Surrogate-model predictions

ML-predicted r2SCAN+rVV10 gives tetragonal Ti2N(111) grown on cubic SrF2(110) (remark: this method failed a lab check: work of separation) an ideal work of separation (W_sep) of 0.73 J/m2.

ML-predicted r2SCAN+rVV10 predicts that hexagonal Cr2AlC(0001) grown on cubic Mo3Ga(100) has an ideal work of separation (W_sep) of 5.19 J/m2.

ML-predicted r2SCAN+rVV10 gives P43212 ZnP2(001) on F-43m GaP(110) an ideal work of separation (W_sep) of 0.61 J/m2.

ML-predicted r2SCAN+rVV10 predicts that bct In(101) grown on C49 HfGe2(021) has an ideal work of separation (W_sep) of 1.16 J/m2.

ML-predicted r2SCAN+rVV10 gives tetragonal Nb5Ge3(211) grown on tetragonal CoSn2(101) an ideal work of separation (W_sep) of 2.46 J/m2.

ML-predicted r2SCAN+rVV10 predicts that orthorhombic Ta5B6(010) grown on hexagonal WC(10-10) has an ideal work of separation (W_sep) of 5.1 J/m2.

ML-predicted r2SCAN+rVV10 gives cubic LaMg2(111) grown on cubic SnTe(100) (remark: this method failed a lab check: work of separation) an ideal work of separation (W_sep) of 1.83 J/m2.

ML-predicted r2SCAN+rVV10 gives F-43m ZnS(110) on Ia-3 Tm2O3(110) an ideal work of separation (W_sep) of 1.3 J/m2.

ML-predicted r2SCAN+rVV10 predicts that orthorhombic ZrGe2(010) grown on tetragonal TmOI(001) (remark: this method failed a lab check: work of separation) has an ideal work of separation (W_sep) of 0.87 J/m2.

ML-predicted r2SCAN+rVV10 gives P-1 HfZrO4(101) [baddeleyite (-101)] on P42/mnm MgF2(100) an ideal work of separation (W_sep) of 1.13 J/m2.

ML-predicted r2SCAN+rVV10 gives L12-ordered CuAu3(100) grown on cubic Laves phase MgCu2(100) an ideal work of separation (W_sep) of 3.12 J/m2.

ML-predicted r2SCAN+rVV10 predicts that Bi(0001) in contact with cubic perovskite-structured SrMoO3(110) (remark: this method has passed no lab check, and failed one on pairs that react) has a separation work of 0.63 J/m2.

ML-predicted r2SCAN+rVV10 gives Pm-3m BaNbO3(110) on I41/amd Sn(110) an ideal work of separation (W_sep) of 1 J/m2.

ML-predicted r2SCAN+rVV10 predicts that cubic KBr(110) grown on cubic AlAs(110) has an ideal work of separation (W_sep) of 0.31 J/m2.

ML-predicted r2SCAN+rVV10 predicts that orthorhombic CuSe2(010) grown on trigonal CaZn2As2(0001) (remark: this method failed a lab check: work of separation) has an ideal work of separation (W_sep) of 0.58 J/m2.

ML-predicted r2SCAN+rVV10 predicts that cubic Li2Te(111) grown on trigonal Pr2O2Se(01-11) has an ideal work of separation (W_sep) of 0.56 J/m2.

ML-predicted r2SCAN+rVV10 gives Im-3m W(110) on R-3m KHoS2(10-14) (remark: this method failed a lab check: work of separation) an ideal work of separation (W_sep) of 1.61 J/m2.

ML-predicted r2SCAN+rVV10 predicts that cubic LaB6(111) grown on cubic LaNi2(110) has an ideal work of separation (W_sep) of 2.42 J/m2.

ML-predicted r2SCAN+rVV10 predicts that cubic ScPtSb(110) grown on matlockite-type CaHBr(001) has an ideal work of separation (W_sep) of 0.35 J/m2.

ML-predicted r2SCAN+rVV10 gives tetragonal CoPt(001) grown on sodalite-type Ca4Al6O13(100) (remark: this method failed a lab check: work of separation) an ideal work of separation (W_sep) of 0.7 J/m2.

ML-predicted r2SCAN+rVV10 gives pyrochlore Bi2Ru2O7(100) grown on cubic Cu3Au(100) an ideal work of separation (W_sep) of 1.85 J/m2.

ML-predicted r2SCAN+rVV10 predicts that R3m ZrCl2(0001) on P4/nmm BaHfN2(001) has an ideal work of separation (W_sep) of 0.33 J/m2.

ML-predicted r2SCAN+rVV10 predicts that cubic ZnSe(100) grown on hexagonal WSe2(0001) has an ideal work of separation (W_sep) of 0.33 J/m2.

ML-predicted r2SCAN+rVV10 gives cubic LaRu2(100) grown on orthorhombic Y3GaO6(110) (remark: this method failed a lab check: work of separation) an ideal work of separation (W_sep) of 1.67 J/m2.

ML-predicted r2SCAN+rVV10 predicts that hexagonal Ta5N6(10-10) grown on tetragonal Hf3Te2(001) has an ideal work of separation (W_sep) of 1.2 J/m2.

ML-predicted r2SCAN+rVV10 predicts that ferroelectric orthorhombic HfO2(100) grown on orthorhombic Sr3GeO(010) has an ideal work of separation (W_sep) of 1.76 J/m2.

ML-predicted r2SCAN+rVV10 gives tetragonal Ti4O5(101) grown on trigonal ZrTe2(0001) an ideal work of separation (W_sep) of 1.63 J/m2.

ML-predicted r2SCAN+rVV10 predicts that ilmenite-type CaSnO3(10-14) grown on hexagonal WS2(0001) has an ideal work of separation (W_sep) of 0.38 J/m2.

ML-predicted r2SCAN+rVV10 gives cubic LaRh2(100) grown on cubic LaPt2(110) an ideal work of separation (W_sep) of 2.93 J/m2.

ML-predicted r2SCAN+rVV10 predicts that B2 NdCd(110) grown on B2 NdZn(110) has an ideal work of separation (W_sep) of 2.35 J/m2.

ML-predicted r2SCAN+rVV10 gives marcasite-type NiSb2(101) grown on trigonal Te(10-10) (remark: this method failed a lab check: work of separation) an ideal work of separation (W_sep) of 0.57 J/m2.

ML-predicted r2SCAN+rVV10 predicts that I41/amd Sn(110) on P3121 AlPO4(0001) (remark: this method failed a lab check: work of separation) has an ideal work of separation (W_sep) of 0.89 J/m2.